Estimates from a network trained on simulations for materials that may not exist (not calculations).

We ran ML-DFT-r2SCAN on LaZnAl [Imma] and found that its predicted bandgap energy is 0.0 eV.

We ran ML-r2SCAN+rVV10 on Ta3VIr2O14 [Pn-3] and found that its predicted bandgap energy is 0.0 eV.

When W7Ru16O48Te [P1] is calculated with ML-r2SCANh, the predicted bandgap energy is 0.6 eV.

We ran ML-DFT-r2SCAN on BaTiSiN2O2 [P2_1] and found that its predicted bandgap energy is 2.9 eV.

When Gd2ZrO5 [C2/c] is calculated with ML-r2SCAN+U, the predicted bandgap energy is 4.3 eV.

When Pd6Cu6O17 [C2/m] is calculated with ML-DFT-r2SCAN, the predicted bandgap energy is 0.0 eV.

When K5TiO3(NH)(NH2) [P-1] is calculated with ML-DFT-r2SCAN, the predicted bandgap energy is 3.1 eV.

We ran ML-DFT-r2SCAN on La4AuTe3 [Pm-3n] and found that its predicted bandgap energy is 0.0 eV.

We ran ML-DFT-r2SCAN on Ga2RhGe [Pmc21] and found that its predicted bandgap energy is 0.0 eV.

When TlHg(HF2)F4 [P-1] is calculated with ML-DFT-r2SCAN, the predicted bandgap energy is 1.7 eV.

When ThPo2 [P-3m1] is calculated with ML-r2SCAN+rVV10, the predicted bandgap energy is 1.5 eV.

When Cr2Pt [C2/m] is calculated with ML-DFT-r2SCAN, the predicted bandgap energy is 0.0 eV.